Crystal, Space group, Case, Method, Remark, Result
SiO₂(101) [P4₂/mnm] covered by antiperovskite K₃AuO(100), -, -, ML-r2SCAN+rVV10, this method failed a lab check, work of separation 1.28 J/m²
ScPd₃/β-Ga₂O₃(001) interface, -, -, ML-r2SCAN, -, interface energy -0.27 J/m²
monoclinic TiSmO₃Cl, C2/m, "paired Ti-on-Sm and Sm-on-Ti antisites, charge: 0", ML-r2SCAN, -, energy to exchange two nearby atoms 2.53 eV
Mo(110) on a fluorite-structured CaF₂(111) substrate, -, -, ML-r2SCAN+rVV10 with HSE06 band edges, -, electron barrier 3.23 eV